Estimated by a model fitted to DFT

| Crystal | Symmetry | Case | Functional | Result |
|---|---|---|---|---|
| rutile tin dioxide | - | complex of a magnesium atom occupying a tin lattice site and a silicon atom occupying a tin lattice site (MgSn–SiSn) | ML-HSE06 | E$_{bind}$ for Mg$_\text{Sn}^{-}$ + Si$_\text{Sn}^{0}$ -> (Mg$_\text{Sn}$-Si$_\text{Sn}$)$^{-}$ (energy cost of separating the pair) 0.71 eV |
| monoclinic HfO2 | P21/c | As on Hf's site next to S on O's site | estimated HSE06 | E$_{bind}$ for As$_\text{Hf}^{+}$ + S$_\text{O}^{6+}$ -> (As$_\text{Hf}$-S$_\text{O}$)$^{7+}$ (energy cost of separating the pair) -0.25 eV |
| monoclinic zirconia | - | complex of a sodium atom occupying a zirconium lattice site and a tungsten atom occupying a zirconium lattice site (NaZr–WZr) | surrogate HSE06 | E$_{bind}$ for Na$_\text{Zr}^{3-}$ + W$_\text{Zr}^{0}$ -> (Na$_\text{Zr}$-W$_\text{Zr}$)$^{3-}$ (energy cost of separating the pair) 0.17 eV |
| fluorite calcium fluoride | - | complex of a carbon atom occupying a calcium lattice site and a calcium vacancy (CCa–VCa) | surrogate HSE06 | E$_{bind}$ for n-type limit, E$_F$ = E$_c$ (energy cost of separating the pair) -1.6 eV |